Approximate values from a learned model for known or invented materials (not calculations):

We ran ML-GW (G0W0@r²SCAN) on Cu2H12C23 [P-1, triclinic] and found that its estimated electronic band gap is 1.95 eV.
When NpCu2Na2Te4 [P-1, triclinic] is calculated with ML-r2SCAN, the κ_L (avg., isotopically pure, 300 K, r2SCAN-BTE) is 0.85 W m-1 K-1.
When ScCsFr2F6 [Fm-3m, cubic] is calculated with ML-r²SCAN+U, the estimated electronic band gap is 7.01 eV.
We ran ML-r²SCAN+rVV10 with HSE06 band edges on cubic RhSi(111)/tetragonal SrWO4(101) (remark: this method failed a lab check) and found that its barrier height Φ_Bn is 1.66 eV.
We ran ML-r2SCAN on a (111)-oriented surface of ZrGeTe4 [Cmmm, orthorhombic] and found that its ionization potential (IP) is 4.98 eV.
When a (311)-oriented surface of Ga2Te5 [C2/m, monoclinic] (from the bulk band edges) is calculated with ML-HSE06, the ionization potential (IP) is 5.25 eV.
We ran ML-r²SCAN+rVV10 on amorphous Hf86La9Ti5 oxide (remark: a learned potential made the glass) and found that its Young's modulus is 139 GPa.
We ran ML-r2SCAN on BaTi15N12S6 [P-31m] and found that its modulus of elasticity in shear is 75 GPa.
When monolayer PtSe2 on Sn(101) is calculated with ML-r²SCAN+rVV10, the unrelaxed work of adhesion is 0.48 J/m2.
When a-Hf-Nb-Al-O (cation ratio Hf:Nb:Al = 64:22:14) is calculated with ML-r2SCAN (remark: a learned potential made the glass), the static relative permittivity is 18.7.
When GeIrTe [Pbca, orthorhombic] is calculated with ML-r²SCANh, the estimated electronic band gap is 1.22 eV.
We ran ML-r2SCAN on a (221)-oriented surface of ordered RuGe0.2Si0.8 [P4/mmm, tetragonal] and found that its WF is 4.79 eV.
When Eu2Cu7Al3 [P2/m] is calculated with ML-r²SCAN+rVV10, the modulus of elasticity in shear is 52 GPa.
We ran ML-HSE06 on Ta2Co2O7 [P21/c, monoclinic] and found that its estimated electronic band gap is 3.81 eV.
When ZrSi2Se6 [R3] is calculated with ML-optB86b-vdW, the estimated electronic band gap is 1.07 eV.
When amorphous Ge34Si14Se52 is calculated with ML-r²SCAN+rVV10 (remark: a learned potential made the glass), the formation energy per atom (E_form) is -0.19 eV/atom.
We ran ML-r2SCAN on BiGeNbO6 [P-31c, trigonal] and found that its low-frequency dielectric constant is 62.3.
When Nb3N2 [R-3m, rhombohedral] is calculated with ML-r²SCAN, from the Fermi surface, the ⟨ω_p⟩ is 5.36 eV.
When the SiGe(001)–CoIn2 interface is calculated with ML-r²SCAN with HSE06 band edges (remark: this method failed a lab check), the barrier height Φ_Bn is 0.73 eV.
We ran ML-r2SCAN on a film of crystalline Mo3WN4 on a-ZrO2 (remark: a learned potential made the glass) and found that its unrelaxed W_sep is 2.41 J/m2.
We ran ML-r2SCAN on In-doped Au at 600 K and found that its free energy change per solute atom on segregation from the bulk to grain boundaries is -0.25 eV.
We ran ML-r²SCAN+rVV10 with HSE06 band edges on 1L-PtS2 contacted by PdBi2 (remark: this method failed a lab check) and found that its barrier height Φ_Bn is 0.61 eV.
We ran ML-r²SCAN+U on a neutral missing oxygen atom (VO) in MgZrB2O6 [R-3, rhombohedral] (O-rich chemical potentials) and found that its defect formation energy is 7.02 eV.
When cubic TiN(100)/α-Zn2SiO4(21-31) is calculated with ML-r²SCAN+rVV10 with HSE06 band edges (remark: this method failed a lab check), the barrier height Φ_Bn is 0.84 eV.